Neural-network predictions (not simulated directly)

| formula | symmetry | system | theory | remark | result |
|---|---|---|---|---|---|
| PdNiZn2Zr4Ca4 | P4/mmm | - | ML-r²SCAN | - | stiffness matrix element C33 77 GPa |
| Cu2SrK2F10 | Cc | - | ML-r²SCAN | - | bulk/shear modulus ratio 2.13 |
| Ir2Sc2HfSe5S3 | Cm | - | ML-r²SCAN | - | E(VB) − E(VB−1) 0.124 eV |
| ScZrZn | Fmmm | - | ML-r²SCAN | - | stiffness matrix element C13 60 GPa |
| SnAg8Dy2S9 | Pc | - | ML-r2SCAN shifted to the HSE06 gap | - | birefringence value (Δn) at λ = 589 nm 0.100 |
| CrNiPbO6 | P-31c | - | ML-r²SCAN | - | hole effective mass in the ab plane 5.4 m0 |
| Hg3Fr2Cl8 | Cm | - | ML-r2SCAN+rVV10 | - | mean atomic volume 32.5 A^3/atom |
| GaMg2AgS4 | I-42m | at 300 K | ML-r²SCAN | - | wavenumber below which vibrational modes carry 90% of the heat current 154 cm^-1 |
| CaGa5 | P6/mmm | - | ML-r²SCAN | - | mean atomic volume 19.6 A^3/atom |
| CaYPd2In4 | P21/c | - | ML-r²SCAN | - | mean atomic volume 22.4 A^3/atom |
| SnIn2BaO6 | P2 | - | ML-r²SCAN | - | maximum piezoelectric coupling k² for the thickness mode 0.82 % |
| ZnLi4O3 | Fmmm | - | ML-r2SCAN shifted to the HSE06 gap | - | refractive index n (λ → ∞) 1.72 |
| BiK3O3 | P213 | - | ML-r²SCAN | - | highest longitudinal-optic mode frequency at the Brillouin zone centre 607 cm^-1 |
| Ba2PF | P-3m1 | - | ML-r2SCAN shifted to the HSE06 gap | - | birefringence value (Δn) at λ = 589 nm 0.27 |
| CuPdSc | Cmcm | - | ML-r²SCAN | - | ρλ along the most favorable axis 10.2 ×10⁻¹⁶ Ω m² |
| UK2GeO6 | P42/m | - | ML-HSE06 | - | predicted direct band gap 4.35 eV |
| DyCsO2 | R-3m | at 300 K | ML-r²SCAN | - | median mean free path of heat-carrying phonons 18.1 nm |
| Ni12Sn20GeAs3 | C2 | - | ML-r²SCAN | - | density ρ 7.97 g/cc |
| hexagonal NbN(10-10) on WSe2(0001) | - | - | ML-r2SCAN+rVV10 | - | minimum distance across the interface d_min 3.24 Å |
| scheelite-structured CaWO4(112) with an Al(001) overlayer | - | - | ML-r2SCAN+rVV10 | this method failed a lab check | interfacial work of adhesion (bounded above by 2γ of the metal) 0.67 J m⁻² |
| Pt4Pd3Ni5InEu | I4/mmm | - | ML-r²SCAN | - | imaginary part of the dielectric constant at a wavelength of 633 nm 21.4 |
| Ga2In3Al4N9 | Cmc21 | - | ML-r2SCAN with spin–orbit coupling | - | bandgap (r2SCAN, SOC included) 2.00 eV |
| Y8CP3Se3 | P-31m | - | ML-r²SCAN | - | interband imaginary permittivity ε″ at 1.5 eV 4.59 |
| Ag3Li3H2Se2 | P63/m | - | ML-HSE06 | - | predicted min. direct gap (incl. SOC) 1.95 eV |
| Ta2Ra4O9 | P63/m | neutral oxygen-site vacancy | ML-r²SCAN | - | total magnetic moment change ΔM upon vacancy formation 0.001 Bohr magnetons |
| Sc4B3C4 | P-1 | - | ML-r²SCAN | - | min. plasma freq. 2.28 eV |
| LaTlK2Cl6 | R3 | - | ML-r2SCAN shifted to the HSE06 gap with spin–orbit coupling | - | coefficient of direct absorption for 589 nm light 0.0 per μm |
| R-3m KDyS2(10-14) on P-43m Cu3NbSe4(110) | - | - | ML-r2SCAN+rVV10 | - | interface dipole potential step ΔV -0.67 eV |
| Pt4Cu3In3Zn6Y2 | Pmma | - | ML-r²SCAN | - | unscreened free-carrier plasma energy ħω_p 4.70 eV |
| barium hydroxide (Ba(OH)2) | P-3m1 | - | ML-r2SCAN+rVV10 | - | longitudinal acoustic velocity 3.72 km s⁻¹ |
| MgFePdPt | I-4m2 | - | ML-r²SCAN | - | stiffness matrix element C44 79.2 GPa |
| Mn2Fe2CoSb2Pd | R3m | - | ML-r²SCAN | - | energy gain of the FM state over the most stable alternative spin configuration 21 meV per magnetic atom |